A fitted model's guesses for real and hypothetical materials.

Rb2TiF6 (P-3m1) by ML-r²SCAN → effective mass of a hole (m*h) 17.2 mₑ
amorphous SiO2/HfO2 stack with an oxide layer whose cations are 75% niobium and 25% actinium by ML-r²SCAN (remark: a learned potential made the glass; this method failed a lab check; the HfO2 is largely crystalline) → Vt shift -0.288 V
NaSbO3/NaTaO3 on KTa0.5Sb0.5O3(001) by an ML model of a dielectric-dependent hybrid with spin–orbit coupling (remark: this method failed a lab check) → barrier height for electrons going from NaSbO3 to NaTaO3 1.58 eV
K2TlScF6 (R-3) by ML-r²SCAN → electronic dielectric permittivity εel (r2SCAN meta-GGA) 2.37
V6IrPd (Pm-3) by ML-revTPSS → E_f -0.33 eV/atom
Sc4AlN5 (P63/mmc), neutral vacant nitrogen site, N-rich chemical potentials by ML-r²SCAN → defect formation enthalpy ΔHf 2.69 eV
Dy2MnPdO6 (P21/c) by ML-r²SCAN (remark: 4f levels left out) → estimated Eg 0.78 eV
SrZrP2 (R-3m), (0001) surface by ML-r²SCAN+rVV10 → surface energy 1.46 J m-2
Ni (001)/BaO (001) (rock salt structure) by ML-r²SCAN+rVV10 (remark: this method failed a lab check) → reversible work per unit area to separate the interface into two free surfaces 1.18 J m-2
non-crystalline As-Sb-In-S (23 at.% Sb, 21 at.% In and 19 at.% S, balance As) by ML-r²SCAN with HSE06's shift (remark: a learned potential made the glass; this method failed a lab check) → estimated Tauc band gap 0.38 eV
Hf3Zr4CoAs4 (P63/mmc) by ML-HSE06 → estimated Eg 0.00 eV
amorphous Hf51Sr25Ti24 oxide by ML-r²SCAN+rVV10 (remark: a learned potential made the glass) → density (d) 6.82 g/cm³
BaPd3In (Imma) by ML-r²SCAN, quasi-harmonic to first order → r²SCAN orientation-averaged coefficient of linear thermal expansion at 300 K 13.3 ppm/K
Ba4GeSe2S3 (Imm2) by ML-r²SCAN → B0 37.8 GPa
NiAs2 on ZnS(001) by ML-r²SCAN → areal energy density of the interface 1.20 J m-2
LaBiHf2O7 (Cc), (31-1) face, from the bulk band edges by ML-HSE06 → VBM depth below vacuum 6.90 eV
Zn(C2H5N5)(CO3) (Pna21) by ML-HSE06 → estimated Eg 5.88 eV
β-AlGaO3/β-Al0.25In0.25Ga1.5O3 heterostructure, pseudomorphic on β-Al1.25Ga0.75O3(−201) by an ML model of a dielectric-dependent hybrid with spin–orbit coupling (remark: this method failed a lab check) → barrier height for holes going from β-AlGaO3 to β-Al0.25In0.25Ga1.5O3 -0.39 eV
Ba3Si2As4 (C2/c), substitutional lead on the arsenic site by ML-r²SCAN+rVV10 with HSE06 band edges (remark: further charges may be stable) → (0/1-) charge transition level above the VBM 0.93 eV
Mg3NiGa3 (P-62m) by ML-r²SCAN → shear modulus G 36.2 GPa
non-crystalline Te-P-In (23 at.% P and 7 at.% In, balance Te) by ML-r²SCAN+rVV10 (remark: a learned potential made the glass) → ΔEf 0.08 eV/atom
KNb13O33 (P1), (112) surface, from the bulk band edges by ML-r²SCAN → VBM depth below vacuum 7.08 eV
PbFe15O16 (P3) by ML-r²SCAN → shear modulus G 35.7 GPa
non-crystalline C-B (2 at.% B, balance C, mass density 2.987 g cm⁻³) by ML-r²SCAN+rVV10 (remark: a learned potential made the glass) → Young modulus 642 GPa